{"compound": "CaHfGeO5(001)", "space_group": "C2/c", "system": "from the bulk band edges", "method": "ML-r2SCAN", "ionization potential (IP) [eV]": 7.31}
{"compound": "Zn2BeTe3(20-1)", "space_group": "Cc", "system": "from the bulk band edges", "method": "ML-r2SCAN+rVV10", "ionization potential (IP) [eV]": 5.31}
{"compound": "Ga4ZnO8", "space_group": "C2/m", "system": "(001) surface, from the bulk band edges", "method": "ML-r2SCAN", "ionization potential (IP) [eV]": 7.73}
{"compound": "Ba2Cu2NpS5", "space_group": "C2/m", "system": "(20-1) surface, from the bulk band edges", "method": "ML-r2SCAN+rVV10", "ionization potential (IP) [eV]": 5.03}
{"compound": "CsSO2F(001)", "space_group": "P2_1/m", "system": "from the bulk band edges", "method": "ML-HSE06", "ionization potential (IP) [eV]": 6.99}
{"compound": "Sr2TmBiO6(10-1)", "space_group": "P2_1/c", "system": "from the bulk band edges", "method": "ML-HSE06", "remark": "4f levels left out", "ionization potential (IP) [eV]": 7.04}
{"compound": "CdZn2S3(010)", "space_group": "Cmc2_1", "system": "from the bulk band edges", "method": "ML-r2SCAN", "ionization potential (IP) [eV]": 6.29}
{"compound": "ZnTa2O6", "space_group": "P42/mnm", "system": "(111) surface, from the bulk band edges", "method": "ML-HSE06", "ionization potential (IP) [eV]": 8.26}
{"compound": "CuPd2O3(112)", "space_group": "Cccm", "system": "from the bulk band edges", "method": "ML-r2SCAN", "ionization potential (IP) [eV]": 5.32}
{"compound": "Ag3AsSe4(001)", "space_group": "I-42m", "system": "from the bulk band edges", "method": "ML-HSE06", "ionization potential (IP) [eV]": 5.57}
{"compound": "BaYCu3GaO7(10-10)", "space_group": "P6_3mc", "system": "from the bulk band edges", "method": "ML-HSE06", "ionization potential (IP) [eV]": 5.73}
{"compound": "Al2Si2Se7(010)", "space_group": "C2", "system": "from the bulk band edges", "method": "ML-HSE06", "ionization potential (IP) [eV]": 6.65}